Values estimated by a neural network for materials that may not exist.

At the ML-r2SCAN level, tetragonal TaPaRb$_2$O$_6$ (P4mm) shows a distance to the next valence band of 0.061 eV.

According to ML-r2SCAN+rVV10, triclinic C$_{14}$H$_{19}$MnF$_2$O$_3$ (P$\bar{1}$) has a distance to the next valence band of 0.011 eV.

At the ML-r2SCAN+rVV10 level, RbZnInAs2 (C2/m) shows a distance to the next valence band of 0.031 eV.

At the ML-r2SCAN+rVV10 level, rhombohedral Ba$_8$Te$_4$O$_3$S (R$\bar{3}$m) shows a distance to the next valence band of 0.002 eV.

At the ML-r2SCAN+rVV10 level, monoclinic ScMgKTe$_3$ (P2$_1$/m) shows a distance to the next valence band of 0.051 eV.

According to ML-r2SCAN+rVV10, triclinic C$_{18}$H$_{15}$BrNO$_3$P (P$\bar{1}$) has a distance to the next valence band of 0.016 eV.

According to ML-r2SCAN+rVV10, tetragonal Pt$_3$Zn$_2$RbKS$_8$ (I4/mmm) has a distance to the next valence band of 0.008 eV.

According to ML-r2SCAN, triclinic In$_8$TiGeO$_{16}$ (P$\bar{1}$) has a distance to the next valence band of 0.007 eV.

At the ML-r2SCAN level, LaNb6Ga3Co6Ge3As2 (I-42d) shows a distance to the next valence band of 0.002 eV.

At the ML-r2SCAN level, ReO3-type AlF$_3$ shows a distance to the next valence band of 0.001 eV.

According to ML-r2SCAN, cubic InTlFr$_2$F$_6$ (Fm$\bar{3}$m) has a distance to the next valence band of 1.781 eV.

According to ML-r2SCAN, monoclinic SiAs$_2$O$_7$ (P2$_1$/c) has a distance to the next valence band of 0.002 eV.

According to ML-r2SCAN, tetragonal TcFrO$_4$ (I4$_1$/a) has a distance to the next valence band of 0.000 eV.

According to ML-r2SCAN+rVV10, orthorhombic SrRbBr$_3$ (Cmcm) has a distance to the next valence band of 0.002 eV.

According to ML-r2SCAN+rVV10, monoclinic CuSe$_2$Br (P2$_1$/c) has a distance to the next valence band of 0.004 eV.

At the ML-r2SCAN level, rhombohedral Rb$_2$HGa$_3$F$_{12}$ (R$\bar{3}$m) shows a distance to the next valence band of 0.004 eV.